At the ML-DFT-r2SCAN level, Be2Zr3N5 (P63/mmc) shows an incompressibility of 233 GPa.
According to ML-DFT-r2SCAN, orthorhombic La2RhSi (#38) has an incompressibility of 66 GPa.
At the ML-DFT-r2SCAN level, hexagonal WSi2As4 (#194) shows an incompressibility of 35.1 GPa.
At the ML-DFT-r2SCAN level, orthorhombic La2AgSn3 (#69) shows an incompressibility of 63 GPa.